Predictions of a model fitted to DFT for real and hypothetical materials

At the ML-r²SCAN level, Ba$_{2}$CaTa$_{2}$SnO$_{9}$ (P$\bar{3}$m1, No. 164) (remark: without LO-TO splitting) shows a top optical phonon of 840 cm-1. At the ML-r2SCAN+rVV10 level, a-Hf$_{0.54}$Al$_{0.23}$Si$_{0.23}$O$_{1.19}$N$_{0.46}$ (remark: a learned potential made the glass) shows a formation energy of -2.8 eV/atom. At the ML-r²SCAN level, LaAlN2 (P-1) shows an electronic permittivity of 6.4. According to ML-r2SCAN+rVV10, ZnBeI$_{4}$ (I222, No. 23) has a mean electron mass of 0.8 m_e. According to ML-r2SCAN with HSE06 band edges, a chlorine antisite on the oxygen site ($\mathrm{Cl_{O}}$) in Rb$_{2}$Bi$_{2}$(SeO$_{3}$)$_{3}$Cl$_{2}$ (Cm, No. 8) (remark: further charges may be stable) has a transition level above valence band (0/-1) of 2.6 eV. According to ML-r2SCAN+rVV10, rhombohedral Pt$_{2}$Te$_{3}$ (0001)/hexagonal SrIn$_{2}$P$_{2}$ (0001) (remark: this method failed a lab check) has a work of separation of 0.9 J/m². According to ML-HSE06, the (201) SnGe$_{2}$O$_{5}$ surface (Cmmm, No. 65) (from the bulk band edges) has an ionization energy of 6.1 eV. According to ML-r2SCAN+rVV10 with HSE06 band edges, cubic tantalum nitride (100) on a monoclinic gallium oxide (100) substrate (remark: this method failed a lab check) has an electron barrier of -0.1 eV. At the ML-r2SCAN+rVV10 level, a-Ge$_{4}$Te$_{32}$Se$_{64}$ (at.%) (remark: a learned potential made the glass) shows a Young's modulus of 15 GPa. According to ML-r²SCAN, the (100) ReSi$_{15}$C$_{16}$ surface (Cm, No. 8) has a surface energy of 2.4 J/m2. According to ML-r2SCAN+rVV10, K$_{2}$As$_{2}$Se$_{3}$S (P1, No. 1) has a hole mass of 2.3 m_e. At the ML-r²SCAN level, the (100) surface of Ca2Au3Ga2 (C2/m) shows an adsorption energy of CO by r2SCAN of -0.8 eV. According to ML-r2SCAN+rVV10 with HSE06 band edges, osmium (0001) deposited on rock salt-structured strontium oxide (001) has an electron barrier of 2.8 eV. At the ML-r²SCAN level, the yttrium antimonide/cadmium selenide (10$\bar{1}$0) metal-semiconductor junction shows an interface energy of -0.8 J/m². According to ML-r²SCAN, the (10$\bar{1}$7) Zr$_{3}$Ti$_{12}$As$_{4}$N$_{2}$ surface (R$\bar{3}$m, No. 166) has a surface energy of 1.8 J/m2. At the ML-r2SCAN+rVV10 with HSE06 band edges level, yttrium (0001) deposited on zircon-structured yttrium orthovanadate (110) shows an electron barrier of 0.3 eV. At the ML-r2SCAN+rVV10 level, B$_{22}$H$_{20}$Br$_{2}$N$_{4}$O$_{6}$Mo$_{2}$ (P$\bar{1}$, No. 2) shows a mean electron mass of 10 m_e. At the ML-r2SCAN+rVV10 level, Al1 Ga6 In1 Sb8 (Cm) (remark: without LO-TO splitting) shows a top optical phonon of 305 cm-1. At the ML-r²SCAN level, K$_{3}$LiFeH$_{6}$ (R$\bar{3}$m, No. 166) shows an energy of formation of -0.3 eV/atom. At the ML-RPBE level, the (10$\bar{1}$2) Zr$_{5}$AuBi$_{3}$ surface (P6$_{3}$/mcm, No. 193) shows an adsorption energy of OH by RPBE of -2.0 eV. According to ML-r2SCAN with HSE06 band edges, IrSi on β-Ga2O3(001) (remark: this method failed a lab check) has an electron barrier of 0.5 eV. According to ML-r²SCAN, BeTiN2 (Pbcm) has an energy of formation of -1.4 eV/atom. According to ML-DD-RSH-CAM, a gallium interstitial ($\mathrm{Ga_{i}}$) in ordered Ga$_{0.5}$Al$_{0.5}$F$_{3}$ (Fm$\bar{3}$m, No. 225) (remark: further charges may be stable) has a transition level above valence band (0/-1) of 9.3 eV. At the ML-r2SCAN+rVV10 level, C24H38N8O8 (P-1) shows a hole mass of 13 m_e.